ML-r2SCAN+U predicts that Zr₃V₂Ga₂FePd₄O₁₈ in R3c has a Debye temperature of the mean phonon frequency of 675 K.
ML-r2SCAN predicts that Pd₃(NbO₄)₂ in P1̄ has an elastic constant (C33) of 181 GPa.
ML-r2SCAN+rVV10 gives the hexagonal strontium(101̄1)/orthorhombic Y₃Ge₄(001) interface a contact potential of -1.2 eV.
ML-r2SCAN+rVV10 shifted to the HSE06 gap predicts that HfNF in R3̄m has an onset of direct absorption at 1 per μm of 4.1 eV.
ML-r2SCAN shifted to the HSE06 gap gives KCa₁₂Si₄O₁₈(SeO₄)₂F in R3̄m a Abbe number of 53.
ML-r2SCAN+U predicts that MgAlV4O10 in Amm2 has a mean phonon frequency of 418 cm-1.
ML-HSE06 predicts that KBaI3 in R3c has a predicted band gap with spin-orbit coupling of 4.7 eV.
ML-r2SCAN+rVV10 predicts that Ba₂TiSe₄ in Pnma (at 300 K) has a median lifetime (heat carriers) of 2.4 ps.
ML-r2SCAN predicts that a neutral Ti vacancy in TiWO4 in P2/m (Ti-rich) has a change of net moment of 0.0 μB.
ML-r2SCAN predicts that HfFePtRh₃ in P4/mmm has a states at Fermi level of 0.52 per eV per atom.
ML-r2SCAN+rVV10 shifted to the HSE06 gap predicts that C₆H₁₆SmCl₁₄O₁₀ in P1̄ has a birefringence at long wavelengths of 0.14.
ML-r2SCAN predicts that Y₅Rh₂Ru in I4/mcm has a mean interband ε2 from 800 to 2500 nm of 38.
ML-r2SCAN gives Mg₃Ag₄Sn₂ in C2/m an interband ε2 (2 eV) of 25.
ML-r2SCAN+U gives HgMg₈O₉ in P2₁2₁2 a magnetic moment of 0.00 μB/atom.
ML-r2SCAN gives ordered GaSi₀.₅Ge₁.₅Pt₃O₆ in I4/m a unscreened plasma energy of free electrons of 2.5 eV.
ML-r2SCAN+rVV10 gives Ba₂CaAl₂As₄ in C2/m (at 300 K) a frequency below which heat is carried (50%) of 46 cm-1.
ML-r2SCAN predicts that BaZn₃(CO₃)₄ in R32 has an ionic permittivity of 8.
ML-r2SCAN predicts that Ti₂NiZn in I4/mmm has a colour CIELAB (L*) of 74.
ML-r2SCAN gives Mg₅AgSi₂ in I4/mcm an interband ε2 (1.25 eV) of 35.
ML-r2SCAN + spin-orbit coupling predicts that BaAs₄ in P4₁2₁2 has a conduction spin splitting of 10 meV.
ML-r2SCAN+U gives BaGa₃(AsO₄)₃ in Imma a universal anisotropy index of 0.3.
ML-r2SCAN gives Sr2Si3O11 in Cmc21 a distance to the next valence band of 0.00 eV.
ML-HSE06 + spin-orbit coupling predicts that Al0.375Ga0.625P/ZnSe0.9375Te0.0625 on GaAs0.1875P0.8125(001) has a predicted second layer's gap of 2.1 eV.
ML-r2SCAN predicts that Mn₂CoAl₃ in P4/mmm has an interband ε2 (5 eV) of 9.